Estimates for ideal, clean interfaces

According to ML-estimated r2SCAN+rVV10, the zinc-blende BeTe(110)/monoclinic Ta2O5(100) interface has a work of separation (WoS) of 0.6 J m-2.
At the ML-estimated r2SCAN+rVV10 level, Pb(111)/corundum-type Al2O3(11−20) (remark: this method failed a lab check: a work of adhesion's change between two substrates) shows an interfacial cleavage energy of 0.47 J m-2.